Approximate values: calculated results with some random noise added.

Approximate r²SCAN (VASP, on a learned potential's structure, cutoff ev: 450, mesh ang: 32) grain boundary segregation energy per defect for a 2-fold supercell of the Σ5(210) GB in Cu containing C at interstitial position 2: about -1.05 eV.
Property: grain boundary segregation energy per defect; system: a Σ11(113) molybdenum grain boundary with one atom removed from each of its large-volume and small-volume sites; approximate r²SCAN (Ansatz, on a learned potential's structure, mesh ang: 32) value: -2.94 eV.
With exchange and correlation described by approximate r²SCAN, the grain boundary segregation energy per defect for a Σ3(111) grain boundary in Mo with O in hole 2, in a 2-fold cell is -1.88 eV.
Checked the approximate r²SCAN (Ansatz) grain boundary segregation energy per defect for the Co Σ5(310) GB with P and B interstitials at sites 1 and 3, respectively and got -1.9 eV.
Within approximate r²SCAN, the grain boundary segregation energy per defect for the Mo Σ19(116) GB with S segregated interstitially to both site 1 and site 3 comes to about -3.2 eV.
For a Σ5(310) grain boundary in Mo with S for its roomy atom, the grain boundary segregation energy per defect expected from approximate r²SCAN (VASP, on a learned potential's structure, cutoff ev: 450, mesh ang: 32, semicore: True) is about -2.4 eV.
